A fitted model's guesses for real and hypothetical materials:

When amorphous zirconium-tungsten-nickel (56 at.% Zr, 32 at.% W and 12 at.% Ni) is calculated with ML-r2SCAN (remark: a learned potential made the glass; the modulus is about 15% above a fully relaxed glass's), the E-modulus is 92 GPa.

When amorphous Sb20Ge25As6Se49 is calculated with ML-r2SCAN+rVV10 (remark: a learned potential made the glass), the E-modulus is 23.9 GPa.

When melt-quenched amorphous Si0.802N0.198:H (14 at.% H, 2.381 g/cm3) is calculated with ML-r2SCAN+rVV10 (remark: a learned potential made the glass), the E-modulus is 118 GPa.

We ran ML-r2SCAN+rVV10 on melt-quenched amorphous germanium-tellurium-selenium (15 at.% Ge, 41 at.% Te and 44 at.% Se) (remark: a learned potential made the glass) and found that its E-modulus is 16.3 GPa.